Estimated by a model fitted to DFT

| formula | functional | remark | interfacial work of separation [J m-2] |
|---|---|---|---|
| CuAu-type NbIr(101) on top of cubic YPt$_3$(100) | estimated r²SCAN+rVV10 | - | 4.75 |
| P42/mnm MoO2(100) on Pm-3m ScPt3(111) | estimated r²SCAN+rVV10 | - | 2.27 |
| Pnma MoGe2(001) on P42/mnm MgSb2O6(001) | estimated r²SCAN+rVV10 | this method failed a lab check: work of separation | 3.17 |
| I-4 ZnIn2Se4(100) on I4/mmm Sr3Ti2O7(001) | estimated r²SCAN+rVV10 | - | 0.24 |
| Imma BaAg2(011) on I-42d AgGaSe2(101) | estimated r²SCAN+rVV10 | this method failed a lab check: work of separation | 1.11 |
| Re(0001)/wurtzite-structured BeO(11−20) stack | estimated r²SCAN+rVV10 | this method failed a lab check: a work of adhesion's change between two substrates | 1.12 |
| cubic TaIr$_3$(100) on top of orthorhombic Sr$_2$Ge(010) | estimated r²SCAN+rVV10 | this method failed a lab check: work of separation | 3.12 |
| P63/mmc MnAs(10-10) on R-3m PdCoO2(01-12) | estimated r²SCAN+rVV10 | - | 1.44 |